Surrogate-model predictions

Crystal & Theory & Remark & Interfacial work of separation [J m⁻²] \\
\hline
tetragonal HfH2 (112)/hexagonal Hf (10-11) junction & ML-predicted r2SCAN+rVV10 & - & 2.9 \\
cubic TaIr3 (100)/hexagonal Ti (10-10) junction & ML-predicted r2SCAN+rVV10 & - & 6 \\
monoclinic ZrTe3 (001)/orthorhombic P2O5 (100) junction & ML-predicted r2SCAN+rVV10 & this method failed a lab check: work of separation & 0.2 \\
CsCl-type SmRh (111)/tetragonal CuAu (001) junction & ML-predicted r2SCAN+rVV10 & - & 3.4 \\